Surrogate-model predictions

Crystal  Method  Remark  Work of separation [J/m^2]
orthorhombic PtSi(101) on fcc Pd(110)  estimated r2SCAN+rVV10  -  3.95
orthorhombic ZrPtGe(100) on cubic ZnS(110)  estimated r2SCAN+rVV10  this method failed a lab check: work of separation  2.03